Estimates, from a fitted model

ML-estimated Young modulus [GPa]
Cu0.4Ni0.6, 186
Ti0.72In0.28, 127
NiPTi, 258
Nd2.85Pr0.15InC, 102
BaCuSb, 76
Yb0.667Y0.5336Er0.1334Lu0.667Si2O7, 190
GeWZr3 (Cmcm), 190
PRhTi, 268
Sc3TaAlN, 195
EuGdNdO14Ti4Yb, 241
Au0.99Pt0.01, 74
Mg0.92Ni4O8.5Sn3.5, 105
HNb2Si, 252
Hf2.2Ni2Sn0.8 (P4_2/mnm), 197
MoC, 546
Tm3NbS7, 99